| formula | space group | system | functional | remark | result |
|---|---|---|---|---|---|
| SO2 | No. 26 | (110) surface | ML-r2SCAN+rVV10 | - | IP 8.15 eV |
| K9LiY14SbTe14P7 | No. 14 | - | ML-HSE06 | - | estimated VBM–CBM gap 1.20 eV |
| RhRuTaO6 | P42nm | - | ML-r2SCAN | - | direction-averaged phonon thermal conductivity of the isotopically pure crystal at 300 K from the Boltzmann transport equation with r2SCAN 17.2 W/mK |
| PtSn11O24 | Pmmm | - | ML-r2SCAN, quasi-harmonic to first order | - | direction-averaged linear expansion coefficient α_L(300 K) computed with the r2SCAN functional 3.5 ppm/°C |
| Hf4GaCoHg10Pd4 | No. 123 | (001) surface | ML-r2SCAN | - | work function 4.26 eV |
| AuAl2/GaN(0001) contact | - | - | ML-r2SCAN with HSE06 band edges | this method failed a lab check | n-SBH 0.50 eV |
| P63/mmc InSe(0001) grown on F-43m InSb(100) | - | - | ML-r2SCAN+rVV10 with HSE06 band edges | - | valence band offset E_v(film) − E_v(substrate) -1.36 eV |
| GeVSe4 bilayer | - | - | ML-r2SCAN+rVV10 | this method failed a lab check | work of separation 0.322 J m-2 |
| BiRuP8F24 | No. 160 | - | ML-HSE06+D3 | - | estimated VBM–CBM gap 2.38 eV |
| Pmn21 Cu3AsS4(010)/P-3m1 La2O3(0001) interface | - | - | ML-r2SCAN+rVV10 | this method failed a lab check | work of separation 0.71 J m-2 |
| Fdd2 Y3Ge5(010)/P4/nmm WO3(001) | - | - | ML-r2SCAN+rVV10 with HSE06 band edges | this method failed a lab check | n-SBH -0.85 eV |
| amorphous Hf43Zr40La17 oxide | - | - | ML-r2SCAN+rVV10 | a learned potential made the glass | formation energy -3.73 eV per atom |
| PdAlO2 | No. 166 | neutral O-site vacancy, O-rich | ML-r2SCAN+U | - | formation energy E_f 5.24 eV |
| AgNiRhF6 | No. 163 | - | ML-r2SCAN+U and HSE06 | - | low-frequency dielectric constant 5.01 |
| WNSn | No. 153 | - | ML-r2SCAN+rVV10 | - | E_form -0.20 eV per atom |
| P63/mmc NbSe2(0001)/Cmcm NbB(111) interface, lattice match 3 | - | - | ML-r2SCAN+rVV10 | this method failed a lab check | work of separation 1.70 J m-2 |